Machine-learning estimates, not calculations

polar orthorhombic HfO2, Fe_Hf-Lu_Hf pair | surrogate HSE06 (remark: shallow levels aren't counted) | transition level above valence band (-2/-3) 3.59 eV
3C-SiC in F-43m, substitutional Sb on the Si site and a vacant Si site side by side | estimated HSE06 (remark: shallow levels aren't counted) | transition level above valence band (0/-1) 1.94 eV
wurtzite GaN in P63mc, Si substituting for Ga next to interstitial Cr | ML-predicted HSE06 (remark: shallow levels aren't counted) | transition level above valence band (+4/+3) 0.12 eV
Si2N2O in Cmc21, nearest-neighbor pair of interstitial Na and C on the O site | ML-HSE06 (remark: shallow levels aren't counted) | transition level above valence band (+1/0) 1.91 eV
rutile TiO2 in P42/mnm, Sb on the Ti sublattice with Hf on the Ti sublattice as its nearest neighbour | estimated HSE06 (remark: shallow levels aren't counted) | (+1/0) level measured from the valence band maximum 3.07 eV
bixbyite In2O3, one O atom in an interstitial position directly beside a single Fe atom replacing In | ML-predicted HSE06 (remark: shallow levels aren't counted) | transition level for +1/0 relative to the VBM 1.23 eV
monoclinic ZrO2, nearest-neighbour configuration of substitutional W on the Zr site and the Ta-on-Zr substitution | surrogate HSE06 (remark: shallow levels aren't counted) | thermodynamic +2/+1 level above the valence band 3.34 eV
2H-MoS2 in P63/mmc, 1NN complex of N occupying one S site with the Sr-on-Mo substitution | ML-predicted HSE06 (remark: shallow levels aren't counted) | position of the -1/-2 level above the VBM 0.88 eV
HfZrO4 in Pc, Zr vacancy beside Sr substituting for Hf, an ordered alloy | estimated HSE06 (remark: shallow levels aren't counted) | transition level above valence band (-4/-6) 2.51 eV
cubic Sc2O3, Nb substituting for Sc next to substitutional Nb on the Sc sublattice | surrogate HSE06 (remark: shallow levels aren't counted) | (-1/-2) level measured from the valence band maximum 5.44 eV
cubic BN, Ti_B-H_i complex | ML-HSE06 (remark: shallow levels aren't counted) | 0/-1 ionization level above the VBM 4.82 eV
hafnon (HfSiO4), Re_Si substitutional defect next to Be at a site normally held by Si | estimated HSE06 (remark: shallow levels aren't counted) | (+1/0) level measured from the valence band maximum 3.01 eV
diamond (C), Al replacing a C atom next to an extra, interstitial O atom | ML-HSE06 (remark: shallow levels aren't counted) | E(0/-1) − E_VBM 2.04 eV
hexagonal La2O3, Si on La's site next to interstitial Be | ML-predicted HSE06 (remark: shallow levels aren't counted) | transition level above valence band (+1/-1) 4.73 eV
rhombohedral LaAlO3 in R-3c, Ta on La's site next to interstitial Cr | ML-HSE06 (remark: shallow levels aren't counted) | transition level above valence band (+5/+4) 1.39 eV
antiferrodistortive SrTiO3, Ba at a Ti site next to a N interstitial | ML-estimated HSE06 (remark: shallow levels aren't counted) | +1/0 level relative to the VBM 1.3 eV
α-quartz SiO2, Al on Si's site next to N on O's site | ML-predicted HSE06 (remark: shallow levels aren't counted) | transition level above valence band (+2/+1) 0.9 eV
Si-I, Ga on the Si site paired with Pd substituting for Si | ML-HSE06 (remark: shallow levels aren't counted) | ε(0/-1) − E_V 0.78 eV
α-Al2O3, nearest-neighbor pair of a Cl interstitial and Ca on the Al site | ML-predicted HSE06 (remark: shallow levels aren't counted) | (+1/0) level measured from the valence band maximum 0.96 eV
cubic Y2O3 in Ia-3, W on the Y sublattice and the Si-on-O substitution side by side | ML-HSE06 (remark: shallow levels aren't counted) | 0/-1 level relative to the VBM 3.83 eV
cuprite Cu2O, nearest-neighbour pair of one Si atom in place of a host O atom and Si occupying one Cu site | surrogate HSE06 (remark: shallow levels aren't counted) | position of the 0/-1 level above the VBM 1.82 eV
ceria (CeO2), K_Ce-Cl_i complex | ML-predicted HSE06 (remark: shallow levels aren't counted) | +2/+1 ionization level above the VBM 0.61 eV
β-Ga2O3 in C2/m, substitutional K on the Ga sublattice next to a missing O atom | ML-predicted HSE06 (remark: shallow levels aren't counted) | ε(+2/+1) − E_V 0.81 eV
2H-WSe2 in P63/mmc, nearest-neighbour pair of the Hf-on-W substitution and one N atom in place of a host Se atom | ML-predicted HSE06 (remark: shallow levels aren't counted) | transition level above valence band (-2/-3) 1.26 eV